Estimates, from a fitted model

Columns: ML-estimated band gap [eV]; ML-estimated modulus of compression [GPa]; ML-estimated thermal conductivity κ [W/(m K)]; ML-estimated formation enthalpy [eV per atom]
Al2 N2 O2 Pt1, 2.23 194 17.2 -1.6
Cd0.05I2Pb0.95, 2.47 15.2 0.487 -0.60
Be0.15Zn0.85O, 3.71 149 11.9 -2.0
BaAgNa0.6Au0.4GeSe4, 1.86 35.6 0.393 -0.9
Na14TiAl2As8, 1.07 29.2 1.21 -0.65
Br2 Cd1 O6 Rb2 V2, 2.68 28.0 1.01 -2.1
Al1 Bi3 O9 Te1, 3.01 94 1.44 -1.6
Ca2 H8 Ir1 O8, 2.25 50 1.99 -1.5
BeCr2Se4, 1.20 77 3.56 -0.79
NaGeAs, 0.89 38.1 2.78 -0.35
Ga1.98Mo0.02O3, 4.73 191 12.2 -2.3
Sn0.49Cu0.51S2, 1.30 52 2.11 -0.35
Sr3Sc2Au2S2O5, 2.64 90 1.95 -2.6
Tl2In2SeO3, 1.94 50.1 1.31 -1.2
SrRuS2.7Se0.3, 0.49 72 1.26 -1.2
CeTlSiS4, 2.51 35.1 0.92 -1.4